Machine-learning estimates, not calculations

Crystal	Symmetry	System	Theory	Result
HfZrO4	Pc	Be_Zr-Fe_Hf complex, an ordered alloy	ML-predicted HSE06	binding energy associated with Be_Zr(0) + Fe_Hf(0) → Be_Zr–Fe_Hf(0) 0.85 eV
zinc-blende GaAs	F-43m	Lu-on-Ga substitution in the first coordination shell of a single In atom replacing Ga	ML-estimated HSE06	binding energy (attraction positive) for In_Ga(0) + Lu_Ga(0) → In_Ga–Lu_Ga(0) -0.03 eV